Machine-learning estimates, not calculations

{"compound": "zircon-type hafnium silicate", "system": "defect pair of La substituting for Hf and Mg substituting for Si (La_Hf–Mg_Si)", "method": "ML-HSE06", "pair binding energy ((La_Hf-Mg_Si)^{+} from La_Hf^{0} + Mg_Si^{+}, positive = bound) [eV]": 0.73}
{"compound": "hexagonal lanthanum oxide", "space_group": "P-3m1, No. 164", "system": "defect pair of Al substituting for La and the Be interstitial (Al_La–Be_i)", "method": "estimated HSE06", "pair binding energy (Fermi energy at mid-gap, positive = bound) [eV]": 0.79}
{"compound": "CuAu-I ordered In0.5Ga0.5As", "system": "defect pair of Ag substituting for Ga and an As vacancy (Ag_Ga–V_As), ordered alloy phase", "method": "ML-estimated HSE06", "pair binding energy ((Ag_Ga-V_As)^{+} from Ag_Ga^{0} + V_As^{+}, positive = bound) [eV]": 1.25}
{"compound": "rhombohedral LaAlO3", "space_group": "R-3c", "system": "Ni on La's site next to Re on Al's site", "method": "ML-HSE06", "pair binding energy ((Ni_La-Re_Al)^{2+} from Ni_La^{-} + Re_Al^{3+}, positive = bound) [eV]": 0.86}
{"compound": "quartz (silica)", "space_group": "P3221, No. 154", "system": "defect pair of Al substituting for Si and a Si vacancy (Al_Si–V_Si)", "method": "ML-estimated HSE06", "remark": "shallow levels aren't counted", "(3−/4−) thermodynamic transition level above the valence band edge [eV]": 6.11}
{"compound": "zinc-blende gallium antimonide", "space_group": "F-43m, No. 216", "system": "defect pair of the Co interstitial and the F interstitial (Co_i–F_i)", "method": "ML-predicted HSE06", "pair binding energy (neutral pair from neutral constituents, positive = bound) [eV]": 1.22}
{"compound": "ordered Hf0.5Zr0.5O2", "space_group": "Pc, No. 7", "system": "defect pair of Al substituting for Hf and Ba substituting for Hf (Al_Hf–Ba_Hf), ordered alloy phase", "method": "estimated HSE06", "pair binding energy (neutral pair from neutral constituents, positive = bound) [eV]": 1.56}
{"compound": "zinc-blende indium phosphide", "space_group": "F-43m, No. 216", "system": "defect pair of W substituting for In and the K interstitial (W_In–K_i)", "method": "surrogate HSE06", "remark": "shallow levels aren't counted", "(3+/2+) thermodynamic transition level above the valence band edge [eV]": 0.3}
{"compound": "zinc-blende aluminum arsenide", "space_group": "F-43m, No. 216", "system": "defect pair of an As vacancy and the H interstitial (V_As–H_i)", "method": "estimated HSE06", "remark": "shallow levels aren't counted", "acceptor ionization energy (0/−) [eV]": 1.75}
{"compound": "fluorite-type cobalt disilicide", "system": "Si-vacancy-assisted migration of Si-site Fe", "method": "estimated r2SCAN", "migration barrier [eV]": 1.81}
{"compound": "anatase (titanium dioxide)", "system": "defect pair of Mn substituting for Ti and Zr substituting for Ti (Mn_Ti–Zr_Ti)", "method": "surrogate HSE06", "pair binding energy ((Mn_Ti-Zr_Ti)^{-} from Mn_Ti^{-} + Zr_Ti^{0}, positive = bound) [eV]": 0.01}
{"compound": "diamond cubic silicon", "space_group": "Fd-3m, No. 227", "system": "defect pair of the Cl interstitial and the Li interstitial (Cl_i–Li_i)", "method": "ML-HSE06", "pair binding energy (neutral pair from neutral constituents, positive = bound) [eV]": 0.68}